Estimates for ideal, clean interfaces

Cr₃C₂(100)/Cu₂CdSiTe₄(103); ML-estimated r2SCAN+rVV10 (remark: this method failed a lab check: work of separation); ideal work of separation 2.2 J/m2
ZrSi₂(001) (C49 type) with a Ca(111) overlayer; ML-estimated r2SCAN+rVV10 (remark: this method has passed no lab check, and failed one on pairs that react); ideal work of separation 1.9 J/m2
TiGa₃(112)/GdScO₃(100); ML-estimated r2SCAN+rVV10 (remark: this method failed a lab check: work of separation); ideal work of separation 1.6 J/m2
Nb₅Ge₃(110)/YMg(100); ML-estimated r2SCAN+rVV10; ideal work of separation 2.7 J/m2